Estimated by a model fitted to DFT

| Compound | Theory | Remark | Work of separation [J/m²] |
|---|---|---|---|
| Fm-3m Ag(111) on I4/mcm Ta5Ge3(101) | ML-estimated r2SCAN+rVV10 | - | 2.4 |
| I4̄3d Y₂C₃ (110) grown on I4/mcm KInTe₂ (110) | ML-estimated r2SCAN+rVV10 | this method failed a lab check: work of separation | 1.8 |
| P3̄m1 MgBr₂ (0001) grown on Fm3̄m Rb₂Se (110) | ML-estimated r2SCAN+rVV10 | - | 0.2 |
| Fm-3m Ar(110) on P-3m1 Mg3Nb6O11(11-20) | ML-estimated r2SCAN+rVV10 | - | 0.3 |
| P63/mmc ScTe(10-10) on P-3m1 HfTe2(0001) | ML-estimated r2SCAN+rVV10 | - | 0.2 |
| P6₃/mmc Ti₃Al (101̄0) grown on R3̄m PtCoO₂ (0001) | ML-estimated r2SCAN+rVV10 | - | 7 |
| Fm-3m ErAs(100) on P63/mmc PtSn(10-11) | ML-estimated r2SCAN+rVV10 | - | 1.8 |
| Fm3̄m Ag (111) grown on Fm3̄m GdSb (100) | ML-estimated r2SCAN+rVV10 | - | 1.5 |
| I4/mmm Y₂BiO₂ (001) grown on R3̄m KBiS₂ (112̄0) | ML-estimated r2SCAN+rVV10 | this method failed a lab check: work of separation | 1.6 |
| P3̄m1 Ni₂In₃ (101̄0) grown on P4/mmm K₂PdCl₄ (100) | ML-estimated r2SCAN+rVV10 | this method failed a lab check: work of separation | 0.4 |
| Fm3̄m Pt (100) grown on Cmcm CsCuO (010) | ML-estimated r2SCAN+rVV10 | this method failed a lab check: work of separation | 0.9 |
| I4/mcm Hf2Ge(211) on P63/mmc Lu(0001) | ML-estimated r2SCAN+rVV10 | - | 3 |
| Zn (0001) on top of Si-terminated W₅Si₃ (110) | ML-estimated r2SCAN+rVV10 | this method has passed no lab check, and failed one on pairs that react | 1.8 |
| Cmcm ScGe₂ (021) grown on I4/mmm Y₂BiO₂ (001) | ML-estimated r2SCAN+rVV10 | - | 2.5 |
| P6/mmm YbSi₂ (101̄1) grown on I4/m Ti₅Se₄ (100) | ML-estimated r2SCAN+rVV10 | - | 0.7 |
| P6̄m2 MoP (101̄0) grown on Imm2 SrSi₆N₈ (100) | ML-estimated r2SCAN+rVV10 | this method failed a lab check: work of separation | 1.4 |
| I4/mcm Cr₅B₃ (112) grown on P6₃mc Ru₇B₃ (0001) | ML-estimated r2SCAN+rVV10 | - | 5.8 |
| F4̄3m AlSb (110) grown on Pnnm CaCl₂ (100) | ML-estimated r2SCAN+rVV10 | - | 0.8 |
| I41md TaAs(001) on I41/amd Mo2N(101) | ML-estimated r2SCAN+rVV10 | - | 4.5 |
| Pnnm Zr2Se(100) on Fm-3m CoSi2(110) | ML-estimated r2SCAN+rVV10 | - | 2.2 |
| Fm3̄m DyH₂ (111) grown on Cmc2₁ MoP₂ (021) | ML-estimated r2SCAN+rVV10 | - | 2.1 |
| R3̄m RbDyO₂ (0001) grown on Fd3̄m Si (111) | ML-estimated r2SCAN+rVV10 | - | 0.5 |
| Pm3̄n V₃Ge (100) grown on Pbcn V₂C (111) | ML-estimated r2SCAN+rVV10 | - | 4.7 |
| Cu (001) on top of LaAlO₃ (101̄4) | ML-estimated r2SCAN+rVV10 | this method failed a lab check: a work of adhesion's change between two substrates | 1.2 |
| Cmcm ScGe(111) on I41/amd BaCu2O2(100) | ML-estimated r2SCAN+rVV10 | this method failed a lab check: work of separation | 1.3 |
| P4₁2₁2 Ti₅Si₄ (100) grown on Pnma BaH₂ (001) | ML-estimated r2SCAN+rVV10 | this method failed a lab check: work of separation | 1.4 |
| P3̄m1 Ta₂C (101̄0) grown on P2₁3 CoSi (100) | ML-estimated r2SCAN+rVV10 | - | 4.9 |
| Ir(001) on MgF2(101) (rutile structure) | ML-estimated r2SCAN+rVV10 | this method failed a lab check: a work of adhesion's change between two substrates | 0.7 |
| I4/m Hf₅Te₄ (110) grown on P6̄m2 TaN (101̄0) | ML-estimated r2SCAN+rVV10 | - | 1.5 |
| P-31c Ti3O(10-10) on I4/mcm Hf2Ge(112) | ML-estimated r2SCAN+rVV10 | - | 3.8 |
| Pm3̄m HfIr₃ (100) grown on Cmc2₁ K₂Se₃ (010) | ML-estimated r2SCAN+rVV10 | this method failed a lab check: work of separation | 2.8 |
| Pm3̄m LuPd (111) grown on Pm3̄m FeNi₃ (111) | ML-estimated r2SCAN+rVV10 | - | 3.3 |